{"formula": "LiBaAs", "sg": "P6_3/mmc", "xc": "ML-r²SCAN+rVV10 and r²SCAN", "polaron-renormalized hole effective mass [mₑ]": 0.4}
{"formula": "V5NbRu2", "sg": "I4/mmm", "xc": "ML-r2SCAN meta-GGA", "unscreened Drude plasma frequency ħω_p [eV]": 5.4}
{"formula": "Ti2AlN (0001) (P6_3/mmc) on top of NiTe2 (0001) (P-3m1)", "xc": "ML-r²SCAN+rVV10", "contact potential difference Φ(Ti2AlN) − Φ(NiTe2) [eV]": 0.2}
{"formula": "Sr3As2O", "sg": "Pbam", "xc": "ML-r²SCAN+rVV10 shifted to the HSE06 gap", "index of refraction along c at a wavelength of 589 nm": 2.9}
{"formula": "Sc4AsS3", "sg": "I4/mmm", "xc": "ML-r2SCAN meta-GGA", "DOS at EF [per eV per atom]": 0.46}
{"formula": "SrPd4SbP2", "sg": "P4/mmm", "xc": "ML-r2SCAN meta-GGA", "real dielectric function ε1(633 nm)": -2}
{"formula": "NaLaSiS4", "sg": "P2_1", "xc": "ML-r²SCAN+rVV10", "E(VB) − E(VB−1) [eV]": 0.05}
{"formula": "Sr4AuSb4", "sg": "P4_2/nmc", "xc": "ML-r²SCAN+rVV10", "RMS Fermi velocity [×10⁵ m/s]": 3.1}
{"formula": "BeIrO3", "sg": "Ibam", "xc": "ML-HSE06 hybrid DFT", "estimated band gap in the presence of spin-orbit coupling [eV]": 0.4}
{"formula": "SeS3I6O8F2", "sg": "Pmmm", "xc": "ML-r²SCAN+rVV10", "conduction-band effective mass along c [mₑ]": 2.4}
{"formula": "LiGdSn", "sg": "P6_3mc", "xc": "ML-r2SCAN meta-GGA", "volume [Å³ per atom]": 24}
{"formula": "RbNaF2", "sg": "P1", "xc": "ML-r²SCAN+rVV10", "estimated minimum direct energy gap [eV]": 6.5}
{"formula": "CeFeGa", "sg": "R3", "xc": "ML-r2SCAN meta-GGA", "atomisation energy per atom [eV per atom]": 4.1}
{"formula": "SrZn3In2O7", "sg": "P6_3mc", "xc": "ML-r2SCAN meta-GGA", "estimated minimum direct energy gap [eV]": 1.4}
{"formula": "SrIr6SiAs3", "sg": "P-6m2", "xc": "ML-r2SCAN meta-GGA", "ħω of the lowest plasmon [eV]": 21}
{"formula": "BaRh3Si2", "sg": "P6/mmm", "xc": "ML-r2SCAN meta-GGA", "ε″ (interband, 5 eV)": 6.3}